- rhombohedral Al₂O₃ (011̄2) deposited on La₂GeI₂ (0001): ML-r2SCAN+rVV10 with HSE06 band edges VBO (Al₂O₃ − La₂GeI₂) -2.82 eV
- BaMnF₆ (#166): ML-r2SCAN+U CBM effective mass 4.8 m_e